None of the values below was calculated or measured; each is a machine-learned estimate of what the named method would yield. Some random noise has been added.

In the case of a single Si atom replacing Zn next to an interstitial Sc atom in ZnTe (F-43m), the binding energy (drop in energy from two distant neutral defects to one neutral pair) from surrogate HSE06 is 0.59 eV.
The pairwise binding energy obtained with surrogate HSE06 for Mo substituting for W as a nearest neighbour of one B atom adsorbed on the sheet in monolayer WS2 (remark: all defects neutral) is about 1.59 eV.
Modelling the nearest-neighbour pair of an interstitial Pt atom and substitutional Te on the P site in zinc-blende GaP with surrogate HSE06, one finds that the pair binding strength (energy by which the neutral pair lies below its separate neutral constituents) is about 0.57 eV.
Property: pair stabilization energy (energy saved by combining two neutral defects into a neutral complex); system: the nearest-neighbour configuration of a single Ni atom replacing Ti and an interstitial O atom in SrTiO3; surrogate HSE06 value: 0.5 eV.
Estimated pair binding energy (energy of the isolated neutral defects minus that of the neutral pair) for substitutional F on the O site with Si at a site normally held by O as its nearest neighbour in cuprite Cu2O (surrogate HSE06): 1.7 eV.
Within the surrogate HSE06 approximation, the complex binding energy (sum of the two neutral formation energies minus that of the neutral pair) for the nearest-neighbour configuration of a single H atom replacing N and a single Mo interstitial in AlN takes the value 4.14 eV.
